Estimated by a model fitted to DFT

| Formula | Functional | Remark | Ideal work of separation (W_sep) [J m⁻²] |
|---|---|---|---|
| Zr5Al3C (0001) (P6_3/mcm) on a MnPd (110) (P4/mmm) substrate | surrogate r2SCAN+rVV10 | - | 3.42 |
| Nb (110) (Im-3m) on a Sr2NBr (10-14) (R-3m) substrate | surrogate r2SCAN+rVV10 | this method failed a lab check: work of separation | 1.24 |
| Ag2ZnSnS4 (103) (I-42m) on a Ge (110) (Fd-3m) substrate | surrogate r2SCAN+rVV10 | - | 1.33 |
| Ti2C (100) (Fd-3m) on a NdSe (100) (Fm-3m) substrate | surrogate r2SCAN+rVV10 | - | 1.9 |